Surrogate-model predictions

compound  system  method  remark  result
4H-SiC  Bi_Si-Ru_C pair  ML-DFT-HSE06  -  binding energy for (Bi_Si–Ru_C) (q = +3) from Bi_Si (q = +1) + Ru_C (q = +2) (positive means attraction) -0.02 eV
baddeleyite-type HfO2  B_Hf-Zr_Hf pair  ML-DFT-HSE06  shallow levels aren't counted  trap level Et − Ev (+2/+1) 0.32 eV
theta-Al2O3  W_Al-Na_i pair  ML-DFT-HSE06  -  binding energy for (W_Al–Na_i) (q = 0) from W_Al (q = -1) + Na_i (q = +1) (positive means attraction) 1.13 eV